Surrogate-model predictions

1. cubic Ta (100) deposited on orthorhombic FeB (110): ML-r2SCAN+rVV10 work of separation 4.91 J/m²
2. cubic CaO (100) deposited on monoclinic Ba$_3$P$_{14}$ (010): ML-r2SCAN+rVV10 work of separation 0.36 J/m²
3. hexagonal YSi$_2$ (11-20) deposited on cubic BN (110): ML-r2SCAN+rVV10 (remark: this method failed a lab check: work of separation) work of separation 0.92 J/m²
4. I4/mcm Co2B(101) on Fm-3m Rh(100): ML-r2SCAN+rVV10 work of separation 4.8 J/m²
5. cubic Ir (100) deposited on tetragonal Ta$_4$N$_5$ (100): ML-r2SCAN+rVV10 work of separation 4.28 J/m²
6. cubic Pb (100) deposited on cubic NbFeSb (110): ML-r2SCAN+rVV10 (remark: this method failed a lab check: work of separation) work of separation 1.71 J/m²
7. orthorhombic Ru$_2$Si (001) deposited on TiSi$_2$ (021) [Cmcm]: ML-r2SCAN+rVV10 work of separation 4.23 J/m²
8. hexagonal Tm (0001) deposited on cubic YPt$_2$ (111): ML-r2SCAN+rVV10 work of separation 3.89 J/m²
9. cubic Ag (111) deposited on cubic NiAl (111): ML-r2SCAN+rVV10 work of separation 2.44 J/m²
10. hexagonal Re (0001) deposited on monoclinic Pt$_3$Si (110): ML-r2SCAN+rVV10 work of separation 4.67 J/m²
11. tetragonal MnGa (001) deposited on hexagonal SrAg$_5$ (0001): ML-r2SCAN+rVV10 work of separation 2.36 J/m²
12. cubic YbIn (100) deposited on tetragonal BiOF (001): ML-r2SCAN+rVV10 (remark: this method failed a lab check: work of separation) work of separation 1.34 J/m²
13. cubic Nb (111) deposited on W (110) [Im-3m]: ML-r2SCAN+rVV10 work of separation 5.08 J/m²
14. tetragonal ZnSnAs$_2$ (110) deposited on orthorhombic BaZnF$_4$ (010): ML-r2SCAN+rVV10 work of separation 0.58 J/m²
15. trigonal CaZn$_2$As$_2$ (10-11) deposited on orthorhombic ZnSiN$_2$ (100): ML-r2SCAN+rVV10 work of separation 1.18 J/m²
16. cubic TiN (100) deposited on cubic LuRh$_2$ (100): ML-r2SCAN+rVV10 work of separation 2.11 J/m²
17. cubic Cu (110) deposited on cubic PbF$_2$ (111): ML-r2SCAN+rVV10 (remark: this method failed a lab check: work of separation) work of separation 0.86 J/m²
18. orthorhombic Sn$_2$S$_3$ (001) deposited on cubic BN (100): ML-r2SCAN+rVV10 work of separation 0.96 J/m²
19. P6/mmm AlB2(10-11) on Pm-3m TmAu(111): ML-r2SCAN+rVV10 work of separation 2.51 J/m²
20. orthorhombic YGe$_3$ (001) deposited on cubic Li$_2$Te (111): ML-r2SCAN+rVV10 (remark: this method failed a lab check: work of separation) work of separation 0.6 J/m²
21. cubic GdSb (100) deposited on monoclinic LuNbO$_4$ (110): ML-r2SCAN+rVV10 (remark: this method failed a lab check: work of separation) work of separation 1.19 J/m²
22. cubic LaTe (100) deposited on orthorhombic AlGaN$_2$ (010) [wurtzite (10-10)]: ML-r2SCAN+rVV10 (remark: this method failed a lab check: work of separation) work of separation 1.44 J/m²
23. cubic Ti$_3$AlN (111) deposited on cubic ThP (100): ML-r2SCAN+rVV10 work of separation 2.45 J/m²
24. tetragonal AgInTe$_2$ (110) deposited on cubic BP (110): ML-r2SCAN+rVV10 work of separation 0.83 J/m²
25. cubic VTc (111) deposited on orthorhombic CrB (010): ML-r2SCAN+rVV10 work of separation 4.99 J/m²
26. orthorhombic FeSe$_2$ (101) deposited on cubic Rb$_2$Te (110): ML-r2SCAN+rVV10 work of separation 0.42 J/m²
27. P63/mmc MnAs(10-11) on Cmcm BaPdS2(110): ML-r2SCAN+rVV10 (remark: this method failed a lab check: work of separation) work of separation 1.04 J/m²
28. cubic Au (100) deposited on cubic Li$_2$Se (110): ML-r2SCAN+rVV10 (remark: this method failed a lab check: work of separation) work of separation 1 J/m²
29. F-43m InSb(100) on Fm-3m CdO(100): ML-r2SCAN+rVV10 work of separation 0.79 J/m²
30. hexagonal YCuO$_2$ (10-10) deposited on tetragonal SrBr$_2$ (100): ML-r2SCAN+rVV10 work of separation 1.03 J/m²
31. cubic TmIn$_3$ (110) deposited on trigonal SnS$_2$ (0001): ML-r2SCAN+rVV10 (remark: this method failed a lab check: work of separation) work of separation 1.39 J/m²
32. cubic GaAs (110) deposited on cubic ZrOS (100): ML-r2SCAN+rVV10 work of separation 1.01 J/m²